Approximate values from a learned model for materials that may not exist (not simulated directly):

- Au2Pb on β-Ga2O3(100): ML-r²SCAN with HSE06 band edges (remark: this method failed a lab check) electron injection barrier 0.43 eV
- MgIn contact to F-terminated diamond(110): ML-r²SCAN with HSE06 band edges (remark: this method failed a lab check) electron injection barrier 0.64 eV
- Zr contact to ZnO(0001): ML-r²SCAN with HSE06 band edges (remark: this method failed a lab check) electron injection barrier 0.02 eV
- YSn3 contact to AlN(10-10): ML-r²SCAN with HSE06 band edges (remark: this method failed a lab check) electron injection barrier 2.33 eV
- Ti2N contact to Si(111), with interfacial Pt: ML-r²SCAN with HSE06 band edges (remark: this method failed a lab check) electron injection barrier 0.47 eV
- BaSi6 on GaAs(110): ML-r²SCAN with HSE06 band edges (remark: this method failed a lab check) electron injection barrier 0.70 eV
- TiNi3 on CdS(0001): ML-r²SCAN with HSE06 band edges (remark: this method failed a lab check) electron injection barrier -0.16 eV
- HfRh3 contact to Si(001), with interfacial Be: ML-r²SCAN with HSE06 band edges (remark: this method failed a lab check) electron injection barrier 0.61 eV
- La contact to GaAs(110): ML-r²SCAN with HSE06 band edges (remark: this method failed a lab check) electron injection barrier 0.55 eV
- CaGe contact to 4H-SiC(000-1): ML-r²SCAN with HSE06 band edges (remark: this method failed a lab check) electron injection barrier 2.56 eV
- Sc5Si3 contact to AlAs(001): ML-r²SCAN with HSE06 band edges (remark: this method failed a lab check) electron injection barrier 0.56 eV
- AuCu on AlN(10-10): ML-r²SCAN with HSE06 band edges (remark: this method failed a lab check) electron injection barrier 3.19 eV
- Zr2Co contact to 3C-SiC(110): ML-r²SCAN with HSE06 band edges (remark: this method failed a lab check) electron injection barrier 0.47 eV
- TiSi on 3C-SiC(001): ML-r²SCAN with HSE06 band edges (remark: this method failed a lab check) electron injection barrier 0.29 eV
- Ag3In contact to O-terminated diamond(001): ML-r²SCAN with HSE06 band edges (remark: this method failed a lab check) electron injection barrier 3.19 eV
- FeZn13 on Ge(110): ML-r²SCAN with HSE06 band edges (remark: this method failed a lab check) electron injection barrier 0.60 eV